Machine-learning estimates for possibly hypothetical materials:

Compound  Space group  Case  Theory  Remark  Result
RbErZnTe3  Cmcm  -  ML-r²SCAN+rVV10  -  bulk modulus 23.7 GPa
CaSi(BO3)2  R-3  -  ML-r²SCAN+U  -  hole mass 3.8 m_e
Sn3Te4  R-3m, #166  -  ML-PBEsol + SOC  -  phonon-limited resistivity at 300 K 63 μΩ cm
YOF  R-3m, #166  N-for-O substitution  ML-hybrid DFT (HSE06)  further charges may be stable  transition level above valence band (0/-1) 2.46 eV
CsRbZrTe3  P21/c, #14  neutral Zr-site vacancy, Zr-rich  ML-r²SCAN+rVV10  -  defect formation energy 4.49 eV
HgxMg1−xSe (x = 0.4375)/In0.1875Al0.8125As0.5Sb0.5 heterostructure (substrate: In0.75Al0.25As(001))  -  -  ML-HSE06 + SOC  this method failed a lab check  electron barrier from the first layer into the second 1.06 eV
Zr3Sb electrode on a-HfO2  -  -  ML-DFT (r2SCAN)  a learned potential made the glass  unrelaxed work of separation 2.48 J/m²
ZrNi2Si2/In2AsP(001) interface  -  -  ML-r²SCAN with HSE06 band edges  this method failed a lab check  electron barrier 0.02 eV
AuCu3-type TmIn3(111) on trigonal Ge2As2Te5(0001)  -  -  ML-r²SCAN+rVV10 with HSE06 band edges  this method failed a lab check; 4f levels left out  electron barrier -0.07 eV
β-Al0.25In0.5Ga1.25O3/β-Ga2O3 heterostructure (substrate: β-Ga2O3(001))  -  -  an ML model of a dielectric-dependent hybrid + SOC  this method failed a lab check  electron barrier from the first layer into the second 0.20 eV
amorphous As52Zn26Bi22 oxide  -  -  ML-DFT (r2SCAN)  a learned potential made the glass  static dielectric constant 13.9
C10H11NO2  P21  -  ML-hybrid DFT (HSE06)  -  electronic permittivity 2.76